Q: What does ML-r2SCAN meta-GGA give for Be3Al2Si3O12 (I4mm)?
A: The electron effective mass m* is 0.5 m₀.

Q: What does ML-r2SCAN meta-GGA give for W2CoNi4 (C2/m)?
A: The E_form is 0.0 eV atom⁻¹.

Q: What does ML-r2SCAN+rVV10 with HSE06 band edges give for Fm-3m ThO2(111) on R3m MoS2(0001)?
A: The valence band offset (ThO2 relative to MoS2) is -1.2 eV.

Task: estimate the ML-HSE06 hybrid DFT result for C14H20O3S (C2).
Answer: static dielectric constant κ 3.6

Task: estimate the ML-DFT (PBEsol) result for Pd5AgSb (P4/mmm).
Answer: bulk resistivity at room temperature 7 uOhm cm

Q: What does an ML model of the study of adsorption in HSE06+D4 (starting from r2SCAN's structures) give for a (100)-oriented surface of RhBa4S3 (I4/mmm)?
A: The ΔE_H* (HSE06+D4) is -0.7 eV.

Q: What does ML-r2SCAN+rVV10 give for the NiSi2 (111)/ML HfS2 contact?
A: The rigid work of separation is 0.5 J/m².

Q: What does ML-r2SCAN+rVV10 give for a (10-1)-oriented surface of SnSb4Te7 (P21/m)?
A: The γ_surf is 0.3 J/m².

Q: What does ML-r2SCAN+rVV10 with HSE06 band edges give for P63/mmc Tl(0001) on C2/m Y2Si2O7(010) (remark: this method failed a lab check)?
A: The electron injection barrier is 2.9 eV.

Q: What does an ML model of a learned potential give for amorphous Ga13As26Sb24S37?
A: The density ρ is 4.5 g/cc.

Q: What does ML-r2SCAN with HSE06 band edges give for an Ag3Sn contact to AlP (110) (remark: this method failed a lab check)?
A: The electron injection barrier is 1.0 eV.

Q: What does ML-r2SCAN meta-GGA give for amorphous Sr0.5Si0.37Y0.13O1.211N0.15 (remark: a learned potential made the glass)?
A: The estimated band gap including tail states is 3.3 eV.